# ML estimates (not calculations)

With ML-r²SCAN with HSE06 band edges, we obtain for N incorporated on the S sublattice (NS) in lithium hexathiohypodiphosphate (P-3m1) (in the growth that favours it most) (remark: further charges may be stable) a formation energy with Fermi level in mid gap of 1.40 eV.
Calculations on Ca3Ga22N24 (P-3m1) with ML-r2SCAN yield a shear modulus of 99 GPa.
Calculations on Ba2AsGe (P212121) with ML-r²SCAN+rVV10 yield an electron effective mass of 0.83 m_e.
With ML-HSE06, we obtain for the (201) face of Na2YLuF8 (C2/m) (from the bulk band edges) an ionization potential of 9.99 eV.
With ML-r2SCAN, we obtain for La3Al20BO36 (Cmc21) a bulk modulus of 179 GPa.
Calculations on monolayer α-In2Se3 (octahedral In down) on Pd(100) with ML-r²SCAN+rVV10 with HSE06 band edges (remark: this method failed a lab check) yield an electron barrier of -0.15 eV.
Calculations on Ba10Hf4Ga5As5Au (P212121) with ML-r²SCAN+rVV10 yield a mean lattice thermal conductivity with one isotope of each element at 300 K by the Boltzmann equation in r2SCAN of 0.78 W/(m K).
With ML-r²SCAN+rVV10, we obtain for KTlSiTe2S (C2/m) a predicted band gap of 1.67 eV.
Calculations on the (1-21) face of Cd2ClF3 (P1) (from the bulk band edges) with ML-r2SCAN yield an ionization potential of 8.15 eV.
With ML-r²SCAN+rVV10, we obtain for P-3m1 ZrTe2(0001) on Imma SiB3(010), fit 4 (remark: this method failed a lab check) a work of separation of 0.72 J/m².
With ML-r2SCAN, we obtain for Hf6Ga2Al (P-62m) a plasma frequency of 3.66 eV.
With ML-r2SCAN, we obtain for the (40-1) face of CaCu2V2 (C2/m) a work function of 3.33 eV.
With ML-r2SCAN, we obtain for TlCr5Se8 (C2/m) a shear modulus of 30.2 GPa.
Calculations on a film of LuW on amorphous Al2O3 with ML-r2SCAN (remark: a learned potential made the glass; this method failed a lab check) yield an effective work function of 3.42 eV.
Calculations on a neutral vacant Al site (VAl) in Au2AlCo2 (Cmmm) (Al-rich) with ML-r2SCAN yield a formation energy of 2.13 eV.
With ML-r2SCAN, we obtain for a neutral vacant B site (VB) in Sc3Ta2Pb2B8 (P-6m2) (B-rich) a formation energy of 2.35 eV.